{"formula": "Al30.5Si4.4Ba2.4Y2.4O60.4 glass", "xc": "ML-r²SCAN+rVV10", "remark": "a learned potential made the glass", "energy of formation [eV per atom]": -3.25}